These calculated values have been blurred a little, so none is exact

When a gallium–hafnium defect pair (GaZr–HfZr) in monoclinic ZrO2 [P21/c] is calculated with approximate hybrid DFT (HSE06), the binding energy for Ga_Zr[−1] + Hf_Zr[0] ⇌ (Ga_Zr–Hf_Zr)[−1] (positive means attraction) is 0.02 eV.

We ran approximate hybrid DFT (HSE06) on Al on In's site next to Al on In's site in bixbyite In2O3 [Ia-3] and found that its binding energy for neutral defects (positive means attraction) is -0.42 eV.

When a beryllium–hydrogen defect pair (Be_Ga–H_i) in cubic GaAs is calculated with approximate hybrid DFT (HSE06), the binding energy for neutral defects (positive means attraction) is 1.88 eV.

We ran approximate hybrid DFT (HSE06) on a hafnium–hafnium defect pair (HfAl–HfAl) in α-Al2O3 and found that its binding energy for Hf_Al[0] + Hf_Al[+1] ⇌ (Hf_Al–Hf_Al)[+1] (positive means attraction) is 0.89 eV.

We ran approximate hybrid DFT (HSE06) on a vacancy of O next to interstitial H in rhombohedral LaAlO3 [R-3c] and found that its binding energy for V_O[+2] + H_i[+1] ⇌ (V_O–H_i)[+3] (positive means attraction) is 0.05 eV.

When a beryllium–magnesium defect pair (BeAl–MgAl) in wurtzite AlN [P63mc] is calculated with approximate hybrid DFT (HSE06), the binding energy for Fermi level in the middle of the gap (positive means attraction) is -0.7 eV.

We ran approximate hybrid DFT (HSE06) on a vacancy–vacancy defect pair (VZn–VZn) in zincite (ZnO) (remark: the host may rearrange around v_Zn–v_Zn(0)) and found that its binding energy for neutral defects (positive means attraction) is 1.24 eV.

When an iron–hydrogen defect pair (Fe_Ga–H_i) in beta-Ga2O3 is calculated with approximate hybrid DFT (HSE06), the binding energy for Fermi level at the conduction band minimum (positive means attraction) is 0.62 eV.

When a carbon–phosphorus defect pair (CN–PSi) in β-Si3N4 [P63/m] is calculated with approximate hybrid DFT (HSE06), the binding energy for Fermi level in the middle of the gap (positive means attraction) is 1.46 eV.

When a beryllium–sulfur defect pair (BeC–SC) in cubic C [Fd-3m] is calculated with approximate hybrid DFT (HSE06), the binding energy for Be_C[−2] + S_C[+1] ⇌ (Be_C–S_C)[−1] (positive means attraction) is 3.26 eV.

When N on C's site next to P on Si's site in 3C-SiC [F-43m] is calculated with approximate hybrid DFT (HSE06), the binding energy for N_C[+1] + P_Si[+1] + 2 e⁻ ⇌ (N_C–P_Si)[0] (positive means attraction) is -0.88 eV.

We ran approximate hybrid DFT (HSE06) on Ca on Hf's site next to W on Hf's site in monoclinic HfO2 [P21/c] and found that its binding energy for Ca_Hf[−2] + W_Hf[+2] ⇌ (Ca_Hf–W_Hf)[0] (positive means attraction) is 1.7 eV.

When an arsenic–oxygen defect pair (As_Si–O_i) in α-quartz SiO2 [P3221] is calculated with approximate hybrid DFT (HSE06), the binding energy for As_Si[+1] + O_i[0] ⇌ (As_Si–O_i)[+1] (positive means attraction) is 0.01 eV.

We ran approximate hybrid DFT (HSE06) on N on O's site next to interstitial H in rutile SnO2 [P42/mnm] and found that its binding energy for neutral defects (positive means attraction) is 2.42 eV.

We ran approximate hybrid DFT (HSE06) on an oxygen–tantalum defect pair (OS–TaW) in tungstenite (WS2) [P63/mmc] and found that its binding energy for O_S[0] + Ta_W[−1] ⇌ (O_S–Ta_W)[−1] (positive means attraction) is -0.15 eV.